Machine-learning estimates for known or invented materials:

Within ML-r²SCAN+rVV10, amorphous Y52La48 oxynitride with 9% N (remark: a learned potential made the glass) is found to have a ⟨CN_cation⟩ of 5.90.
a-Si0.37Hf0.3Zr0.25Ge0.08O2 was studied in ML-r²SCAN+rVV10 (remark: a learned potential made the glass), where its ⟨CN_cation⟩ equals 5.18.
Within ML-r²SCAN+rVV10, a-TiO2-La2O3-Bi2O3-PbO (19 mol% La2O3, 7.4 mol% PbO and 3.7 mol% Bi2O3, balance TiO2) (remark: a learned potential made the glass) is found to have a ⟨CN_cation⟩ of 6.19.
Within ML-r²SCAN+rVV10, a-P2O5-ZrO2-ZnO-SiO2 (32.5 mol% P2O5, 29.1 mol% ZnO and 5.3 mol% SiO2, balance ZrO2) (remark: a learned potential made the glass) is found to have a ⟨CN_cation⟩ of 4.60.
a-Sr0.83Si0.17O1.17 was studied in ML-r²SCAN+rVV10 (remark: a learned potential made the glass), where its ⟨CN_cation⟩ equals 5.61.
amorphous Ni60Nb28La12 oxide was studied in ML-r²SCAN+rVV10 (remark: a learned potential made the glass), where its ⟨CN_cation⟩ equals 5.45.
Within ML-r²SCAN+rVV10, amorphous Al61Y24Hf15 oxide (remark: a learned potential made the glass) is found to have a ⟨CN_cation⟩ of 5.28.
Within ML-r²SCAN+rVV10, amorphous Ta49Te26Ti19Fe6 oxide (remark: a learned potential made the glass) is found to have a ⟨CN_cation⟩ of 5.16.
a-HfO2-SrO-TiO2-Y2O3 (32 mol% SrO, 8.2 mol% TiO2 and 3.1 mol% Y2O3, balance HfO2) was studied in ML-r²SCAN+rVV10 (remark: a learned potential made the glass), where its ⟨CN_cation⟩ equals 6.27.
Within ML-r²SCAN+rVV10, amorphous Nb81Zr19 oxynitride with 50% N (remark: a learned potential made the glass) is found to have a ⟨CN_cation⟩ of 5.52.
a-ZnO-SiO2-In2O3-BaO (20.5 mol% SiO2, 8.1 mol% In2O3 and 7.6 mol% BaO, balance ZnO) was studied in ML-r²SCAN+rVV10 (remark: a learned potential made the glass), where its ⟨CN_cation⟩ equals 4.59.
a-Hf0.77La0.17Al0.06O1.885 was studied in ML-r²SCAN+rVV10 (remark: a learned potential made the glass), where its ⟨CN_cation⟩ equals 6.40.